Machine-learning estimates, not calculations

According to ML-r2SCAN+rVV10, Zr(0001) on TiB(101) (FeB structure) (remark: this method has passed no lab check, and failed one on pairs that react) has a separation work of 4.79 J/m^2. At the ML-r2SCAN+rVV10 level, tetragonal ZnGa2Te4 (001)/rhombohedral NaRhO2 (10-14) shows an ideal work of separation (W_sep) of 1.17 J/m^2. At the ML-r2SCAN+rVV10 level, tetragonal Pt2Si (112)/orthorhombic CrB (010) shows an ideal work of separation (W_sep) of 3.71 J/m^2. According to ML-r2SCAN+rVV10, Cmcm HfSi2(021) on Pnma TiSi(210) has an ideal work of separation (W_sep) of 2.44 J/m^2. At the ML-r2SCAN+rVV10 level, Pm-3n Mo3Ga(111) on P63/mmc Pt2Si3(0001) shows an ideal work of separation (W_sep) of 4.33 J/m^2. At the ML-r2SCAN+rVV10 level, cubic Au (110)/cubic NaBr (100) (remark: this method failed a lab check: work of separation) shows an ideal work of separation (W_sep) of 0.51 J/m^2. At the ML-r2SCAN+rVV10 level, W (100) (Pm-3n)/trigonal Ti2O (10-10) shows an ideal work of separation (W_sep) of 5.76 J/m^2. At the ML-r2SCAN+rVV10 level, cubic ZrB12 (100)/cubic Mg2Si (111) (remark: this method failed a lab check: work of separation) shows an ideal work of separation (W_sep) of 2.08 J/m^2.